crystal, space group, system, method, remark, result
InCaPd2Bi2 intermetallic, "P-3m1, no. 164", -, ML-r2SCAN, -, intrinsic resistivity at 300 K 37.5 micro-ohm cm
Ge1 Mg2 O4, "Imma, no. 74", Pd_Mg center, ML-r²SCAN with HSE06 band edges, further charges may be stable, acceptor level (-/0) above Ev 4.53 eV
Cu2HgRuS4, R-3m, -, ML-r²SCAN+rVV10, -, estimated bandgap energy 0.00 eV
"interface of In0.6875Al0.3125As0.75P0.25 with GaAs, strained to GaAs (001)", -, -, ML-HSE06 + spin-orbit coupling, this method failed a lab check, Ev(In0.6875Al0.3125As0.75P0.25) - Ev(GaAs) -0.05 eV
InAs–CaO interface, -, -, ML-r²SCAN with hybrid band edges, a learned potential made the glass; this method failed a lab check, electron barrier height 2.76 eV
C2 Si1 Ta3, "P63/mmc, no. 194", (20-21)-oriented surface, ML-r2SCAN, -, E_surf 1.98 J m-2
strontium aluminum tantalum oxide (Sr2AlTaO6), "Fm-3m, no. 225", -, ML-r2SCAN, -, high-frequency dielectric constant ε∞ (r2SCAN) 4.02
a-Se0.59As0.17Ge0.16Te0.08, -, -, ML-r²SCAN+rVV10, a learned potential made the glass, ΔE_form -0.10 eV per atom
glassy La25.7Zr15.1O40.3N19, -, -, ML-r²SCAN+rVV10, a learned potential made the glass, ρ 5.92 g/cm3
"interface of MgS with Ga0.8125Al0.1875As, strained to InP (001)", -, -, ML-HSE06 + spin-orbit coupling, this method failed a lab check, Ev(MgS) - Ev(Al0.1875Ga0.8125As) -2.25 eV
YNi3Au3 intermetallic, "I4/mmm, no. 139", (001)-oriented surface, ML-RPBE, -, Ead of H using RPBE 0.09 eV
Ga2O3, Pbcn, "Zn on Ga's site, in the growth that favours it most", ML-r²SCAN with HSE06 band edges, further charges may be stable, E_form (EF at midgap) 1.66 eV